Neural-network predictions for real and hypothetical materials (not first-principles results):

β-Al$_{0.5}$In$_{0.25}$Ga$_{1.25}$O$_3$–β-(Al$_{0.75}$Ga$_{0.25}$)$_2$O$_3$ heterointerface grown on β-In$_{0.25}$Ga$_{1.75}$O$_3$(010) by an ML model of a dielectric-dependent hybrid + SOC (remark: this method failed a lab check) -> barrier height for holes going from β-Al$_{0.5}$In$_{0.25}$Ga$_{1.25}$O$_3$ to β-Al$_{1.5}$Ga$_{0.5}$O$_3$ 0.23 eV
TaN(10-11) (P-6m2) on cubic Ag$_2$O(100) by ML-r2SCAN+rVV10 (remark: this method failed a lab check) -> ideal work of separation (W$_{sep}$) 5.52 J/m^2